Neural-network predictions.

Cd2TiBa7 (Imm2) by ML-r²SCAN → cohesive energy 2.11 eV/atom
TiO4 (I41/amd) by ML-r²SCAN+rVV10 → cohesive energy 5.06 eV/atom
La3WN5 (P21/m) by ML-r²SCAN → cohesive energy 6.32 eV/atom
W4Ga3ZnY3N9 (Amm2) by ML-r²SCAN → cohesive energy 5.85 eV/atom
Sn2Sc8Ge (C2/m) by ML-r²SCAN → cohesive energy 4.37 eV/atom
NaKSi10S21 (P2/c) by ML-r²SCAN+rVV10 → cohesive energy 4.35 eV/atom
Nb8NaO14 (Pbam) by ML-r²SCAN → cohesive energy 6.64 eV/atom
AlCsO2 (Pnma) by ML-r²SCAN+rVV10 → cohesive energy 5.31 eV/atom
TlPaB2O6 (C2/c) by ML-r²SCAN → cohesive energy 6.56 eV/atom
KCu3WTe4 (P2) by ML-r²SCAN → cohesive energy 3.58 eV/atom
Ag2BaGeSe4 (P3121) by ML-r²SCAN+rVV10 → cohesive energy 3.75 eV/atom
WTa7Ge16 (P222) by ML-r²SCAN → cohesive energy 5.40 eV/atom
ordered Cs0.5Rb0.5BBr4 (P-3) by ML-r²SCAN+rVV10 → cohesive energy 3.26 eV/atom
LiCs2AsO4 (Cmc21) by ML-r²SCAN → cohesive energy 4.05 eV/atom
Co2V3TeS10 (P2/m) by ML-r²SCAN+rVV10 → cohesive energy 4.34 eV/atom
LuCo4In (F-43m) by ML-r²SCAN → cohesive energy 4.40 eV/atom
Pt4La3As4 (Immm) by ML-r²SCAN → cohesive energy 5.38 eV/atom
Cu3Pt4Co (R-3m) by ML-r²SCAN → cohesive energy 5.08 eV/atom
Sc2BaS4 (Fd-3m) by ML-r²SCAN → cohesive energy 5.29 eV/atom
Bi31ZnSb16S31Cl (Pm) by ML-r²SCAN+rVV10 → cohesive energy 3.06 eV/atom
SnIn2AgLa (I4mm) by ML-r²SCAN → cohesive energy 3.41 eV/atom
Ga9Sn6Pd2Ru (R3m) by ML-r²SCAN → cohesive energy 3.43 eV/atom
AuNiF6 (P212121) by ML-r²SCAN+rVV10 → cohesive energy 3.29 eV/atom
AuNb4Ta4 (Cm) by ML-r²SCAN → cohesive energy 6.87 eV/atom